# Values estimated by a neural network for possibly hypothetical materials

ML-r2SCAN+rVV10 with HSE06 band edges predicts that Pm$\bar{3}$m TiRu (110) on a R$\bar{3}$m CaGa$_{2}$As$_{2}$ (10$\bar{1}$4) substrate (remark: this method failed a lab check) has a Schottky barrier Φ$_{n}$ of 0.70 eV.
ML-r2SCAN+U predicts that Zn$_{2}$Mn$_{3}$O$_{8}$ (P6$_{3}$mc) (remark: without LO-TO splitting) has a maximum zone-center phonon frequency (no LO-TO splitting) of 722 cm⁻¹.
ML-r2SCAN with HSE06's shift gives Nb$_{15.2}$Zr$_{13.9}$Ba$_{2.5}$O$_{68.4}$ glass (remark: a learned potential made the glass; this method failed a lab check) a predicted Tauc gap of 4.39 eV.
ML-r2SCAN gives the (0001) surface of LaZnSi (P-6m2) an electron work function of 2.32 eV.
ML-r2SCAN gives the (110) surface of Ag2Cu2TeO6 (C2/m) (from the bulk band edges) a valence band maximum below the vacuum level of 5.49 eV.
ML-HSE06 gives calcium borohydride diammoniate (Pnc2) a high-frequency dielectric constant of 2.41.
ML-r2SCAN+rVV10 with HSE06 band edges gives single-layer BiOI contacted by TiSe$_{2}$ (remark: this method failed a lab check) a Schottky barrier Φ$_{n}$ of 0.63 eV.
ML-HSE06 gives an Y self-interstitial in Y$_{3}$GaO$_{6}$ (R$\bar{3}$) (remark: further charges may be stable) a (+/0) donor level above the valence band of 4.92 eV.
ML-r2SCAN predicts that the (100) surface of ScAs (Fm-3m) has an electron work function of 4.35 eV.
ML-r2SCAN+rVV10 gives Al$_{4}$Ga$_{10}$Se$_{12}$O (C2) a predicted energy gap of 1.33 eV.
ML-HSE06 gives Bi5Pd2Si3V5O30 (P312) a predicted energy gap of 2.82 eV.
ML-r2SCAN+rVV10 gives the (010) facet of LiBa$_{4}$Se$_{5}$ (Immm) an electron work function of 4.50 eV.
ML-r2SCAN gives TiSn$_{2}$ (P6$_{2}$22) a mean linear CTE at room temperature of 13.5 ppm/°C.
ML-r2SCAN+rVV10 predicts that Mg$_{2}$Ni$_{3}$Sn$_{3}$S$_{3}$ (P2/m) has a modulus of elasticity in shear of 35.3 GPa.
ML-r2SCAN+rVV10 gives Si$_{14.9}$B$_{12.8}$Ti$_{7.8}$O$_{64.5}$ glass (remark: a learned potential made the glass) an energy of formation of -2.87 eV atom⁻¹.
ML-r2SCAN with HSE06 band edges predicts that Mn on Sc's site in Sr2BiScO6 (P21/c) (remark: further charges may be stable) has a (0/-) acceptor level above the valence band of 2.76 eV.